{"compound": "Sr2Cu2Si5Sn3Pt4", "space_group": "Immm", "method": "ML-r²SCAN", "reflectance (633 nm) [%]": 53.2}
{"compound": "Zn-Co-Sn compound Zn6CoSn2", "space_group": "Fm-3m", "method": "ML-r²SCAN", "reflectance (633 nm) [%]": 65.9}
{"compound": "MnCuGe", "space_group": "P63/mmc", "method": "ML-r²SCAN", "reflectance (633 nm) [%]": 56.4}
{"compound": "Sr-Pt-Sn-Ga compound Sr2Pt4SnGa3", "space_group": "Pmma", "method": "ML-r²SCAN", "reflectance (633 nm) [%]": 65.9}
{"compound": "Sc2MgCoC (scandium magnesium cobalt carbide)", "space_group": "P4/mmm", "method": "ML-r²SCAN", "reflectance (633 nm) [%]": 47.0}
{"compound": "MnCoIr2", "space_group": "I-4m2", "method": "ML-r²SCAN", "reflectance (633 nm) [%]": 64.1}
{"compound": "Ca-Pd-Ga compound Ca2PdGa12", "space_group": "P4/nbm", "method": "ML-r²SCAN", "reflectance (633 nm) [%]": 60.3}
{"compound": "Pd9Ir3Zn3TaSr8", "space_group": "Fmmm", "method": "ML-r²SCAN", "reflectance (633 nm) [%]": 50.3}
{"compound": "Ni-Zn compound Ni8Zn", "space_group": "I4/mmm", "method": "ML-r²SCAN", "reflectance (633 nm) [%]": 68.5}
{"compound": "Nd2Y3ScTe6 (neodymium yttrium scandium telluride)", "space_group": "C2/m", "method": "ML-r²SCAN+rVV10", "reflectance (633 nm) [%]": 36.1}
{"compound": "Ba-Y-Sn compound Ba2YSn9", "space_group": "R-3m", "method": "ML-r²SCAN", "reflectance (633 nm) [%]": 67.4}
{"compound": "Ca4Ga6CuGe8Pd", "space_group": "Imma", "method": "ML-r²SCAN", "reflectance (633 nm) [%]": 55.1}
{"compound": "Li-In-Sn compound LiInSn", "space_group": "F-43m", "method": "ML-r²SCAN", "reflectance (633 nm) [%]": 50.7}
{"compound": "Sr5Ga3N3 (strontium gallium nitride)", "space_group": "P-62m", "method": "ML-r²SCAN", "reflectance (633 nm) [%]": 32.3}
{"compound": "Ti9Mn4Al3O16", "space_group": "P4/mmm", "method": "ML-r²SCAN", "reflectance (633 nm) [%]": 33.2}
{"compound": "Ba3InGaSi2 (barium indium gallium silicide)", "space_group": "Imm2", "method": "ML-r²SCAN", "reflectance (633 nm) [%]": 40.7}
{"compound": "RuPdRhGe", "space_group": "F-43m", "method": "ML-r²SCAN", "reflectance (633 nm) [%]": 59.5}
{"compound": "Ir-Pt-Zn compound IrPt6Zn", "space_group": "P-4", "method": "ML-r²SCAN", "reflectance (633 nm) [%]": 73.4}
{"compound": "Sr-Mg-Zn-Rh compound SrMg9Zn2Rh6", "space_group": "Pbcm", "method": "ML-r²SCAN", "reflectance (633 nm) [%]": 60.3}
{"compound": "Ba-Ca-Zr-Pt compound Ba3Ca3Zr2Pt2", "space_group": "I4mm", "method": "ML-r²SCAN", "reflectance (633 nm) [%]": 56.2}
{"compound": "Li-Mg-Ga compound Li2MgGa", "space_group": "F-43m", "method": "ML-r²SCAN", "reflectance (633 nm) [%]": 38.9}
{"compound": "Ca-La-Ag compound Ca2La3Ag", "space_group": "P63/mmc", "method": "ML-r²SCAN", "reflectance (633 nm) [%]": 67.0}
{"compound": "Hf-Cd compound Hf5Cd3", "space_group": "P4/mmm", "method": "ML-r²SCAN", "reflectance (633 nm) [%]": 54.0}
{"compound": "Ti-Ta-Al compound Ti3TaAl2", "space_group": "P-3m1", "method": "ML-r²SCAN", "reflectance (633 nm) [%]": 54.6}